Calculated results with some random noise added

Q: What does approximate HSE06 give for an empty Ga lattice site and the Zr-on-Ga substitution on neighbouring sites in β-Ga2O3 (remark: Zr_Ga–v_Ga can rearrange into a lower defect)?
A: The ε(0/-2) above the valence band maximum is 1.57 eV.

Task: estimate the approximate HSE06 result for the N vacancy with the B-on-Al substitution as its nearest neighbour in wurtzite AlN (remark: B_Al–v_N(-3) can rearrange into a lower defect; B_Al–v_N can rearrange into a lower defect).
Answer: -1/-3 thermodynamic level (from VBM) 5.26 eV

Q: What does approximate HSE06 give for La substituting for Hf and Mg on the Hf sublattice side by side in HfZrO4 (Pc) (an ordered alloy)?
A: The ε(-1/-3) − E_V is 1.7 eV.

Task: estimate the approximate HSE06 result for the F_O-Ge_Y pair in bixbyite Y2O3 (remark: some electrons of F_O–Ge_Y(-4) may be the host's own; the host may rearrange around F_O–Ge_Y(-4)).
Answer: transition level above valence band (-2/-4) 5.49 eV

Task: estimate the approximate HSE06 result for the V_Hf-H_i complex in HfSiO4 (I41/amd).
Answer: -1/-3 level, VBM-referenced 1.61 eV

Q: What does approximate HSE06 give for Hf substituting for Zr with the Y_Zr substitutional defect as its nearest neighbour in monoclinic ZrO2?
A: The location of ε(+1/0) above the valence band edge is -0.02 eV.

Q: What does approximate HSE06 give for the S_N-V_N pair in hexagonal GaN (remark: S_N–v_N(+4) may not be converged; at or just beyond a band edge in HSE06)?
A: The +4/+2 level, VBM-referenced is -0.49 eV.

Q: What does approximate HSE06 give for a complex of N substituting for O and substitutional Sr on the Hf sublattice in o-HfO2 (Pca21)?
A: The position of the 0/-1 level above the VBM is 1.85 eV.